ML estimates for real and hypothetical materials:

orthorhombic Pu2B3N2 [Cmmm] / ML-r2SCAN / magnetisation 0.062 T
Zr9Mo5S24 [Pmm2] / ML-r2SCAN / magnetisation 0.009 T
tetragonal Mg13Zr2Sc8Mn15Nb3 [P4/mmm] / ML-r2SCAN / magnetisation 0.034 T
rhombohedral Sr3NiO4 [R-3c] / ML-r2SCAN / magnetisation 0.004 T
tetragonal Mn3ZnSb2 [I-42d] / ML-r2SCAN / magnetisation 0.003 T
monoclinic Lu2MoO5 [Cc] / ML-r2SCAN / magnetisation 0.026 T
monoclinic Cu3O2(AsF6) [C2/m] / ML-r2SCAN+U+rVV10 / magnetisation 0.076 T
tetragonal CrCo2Pt4 [I4/mmm] / ML-r2SCAN / magnetisation 0.188 T